MnFe2(CrO4)3 (C2/c) | ML-HSE06 hybrid DFT | estimated VBM–CBM gap 1.89 eV
LuBiCs2S4 (P2/m) | ML-HSE06 hybrid DFT | estimated VBM–CBM gap 2.53 eV
Hf8CaSrBa6O24 (C2) | ML-HSE06 hybrid DFT | estimated VBM–CBM gap 5.33 eV
ZrSr7Ge2S3O10 (P-1) | ML-HSE06 hybrid DFT | estimated VBM–CBM gap 4.25 eV
Ti6Co2O15 (P-1) | ML-HSE06 hybrid DFT | estimated VBM–CBM gap 2.83 eV
InAlRb6B24H24 (Cm) | ML-HSE06 hybrid DFT | estimated VBM–CBM gap 4.43 eV
Sc2ZnS4 (C2/m) | ML-HSE06 hybrid DFT | estimated VBM–CBM gap 2.10 eV
Ca2Fr3I2Br5 (I4/mmm) | ML-HSE06 hybrid DFT | estimated VBM–CBM gap 5.06 eV
Mn3Mg2O8 (R3m) | ML-HSE06 hybrid DFT | estimated VBM–CBM gap 3.20 eV
VInHg4Na8Si2Te16 (P-42m) | ML-HSE06 hybrid DFT | estimated VBM–CBM gap 1.07 eV
SrY2ThTe6 (C2/m) | ML-HSE06 hybrid DFT | estimated VBM–CBM gap 1.92 eV
Y6PaCe2Ca3 (C2/m) | ML-HSE06 hybrid DFT | estimated VBM–CBM gap 0.00 eV
InBiS3 (P21/m) | ML-HSE06 hybrid DFT | estimated VBM–CBM gap 1.88 eV
Cu2AuF8 (P-1) | ML-HSE06 hybrid DFT | estimated VBM–CBM gap 0.48 eV
AlCr4Bi (F-43m) | ML-HSE06 hybrid DFT | estimated VBM–CBM gap 0.00 eV
Bi8Ti6O25 (P1) | ML-HSEsol | estimated VBM–CBM gap 2.92 eV
Al3Ga4LiAs6Te2 (P-4) | ML-HSE06 hybrid DFT | estimated VBM–CBM gap 1.77 eV
Cs3Rb3Cu4Br4Cl10 (I4/mmm) | ML-HSE06 hybrid DFT | estimated VBM–CBM gap 0.00 eV
Ga2SeO (R-3m) | ML-HSE06 hybrid DFT | estimated VBM–CBM gap 1.24 eV
Cs2U3(HPO3)4(PO4)2 (C2/m) | ML-HSE06 hybrid DFT | estimated VBM–CBM gap 3.22 eV
La3BaAs3S (P42/mcm) | ML-DD-RSH-CAM with spin-orbit coupling | estimated VBM–CBM gap 0.34 eV
WNbCa2O6 (P21/c) | ML-HSE06 hybrid DFT | estimated VBM–CBM gap 1.04 eV
BaZr2BiS2F9 (P212121) | ML-HSE06+D3 | estimated VBM–CBM gap 4.03 eV
InHfN2 (R-3m) | ML-HSE06 hybrid DFT | estimated VBM–CBM gap 0.00 eV